Machine-learning estimates, not calculations

Crystal, Theory, Remark, Work of separation [J/m²]
Zr₂Si(101) on a RbO(013) substrate, ML-r2SCAN+rVV10, this method failed a lab check: work of separation, 0.71
LaP(100) on a BaBiO₃(111) substrate, ML-r2SCAN+rVV10, -, 1.61
Pm-3m ScRh3(100) on Pnma SrNbO3(100), ML-r2SCAN+rVV10, -, 3.31
Fm-3m PbS(110) on Pnma GeSe(100), ML-r2SCAN+rVV10, -, 0.44
Ca₃SnO(110) on a Ba₂HfS₄(001) substrate, ML-r2SCAN+rVV10, -, 0.69
Be(0001) on MnP-structured NiGe(011), ML-r2SCAN+rVV10, "this method has passed no lab check, and failed one on pairs that react", 2.03
CuZn(110) on scheelite-structured SrMoO₄(001), ML-r2SCAN+rVV10, this method failed a lab check: a work of adhesion's change between two substrates, 0.47
MnBi(101̄0) on a TiB₂(101̄2) substrate, ML-r2SCAN+rVV10, -, 2.23
NbIr(110) on an Y₂Si₂O₇(110) substrate, ML-r2SCAN+rVV10, this method failed a lab check: work of separation, 1.89
LaPd₃(100) on a NaMgAs(101) substrate, ML-r2SCAN+rVV10, this method failed a lab check: work of separation, 1.62
AlB₂(101̄2) on a Sr(0001) substrate, ML-r2SCAN+rVV10, -, 2.09
NiS(022̄1) on a SrGeTeO₆(112̄2) substrate, ML-r2SCAN+rVV10, this method failed a lab check: work of separation, 0.68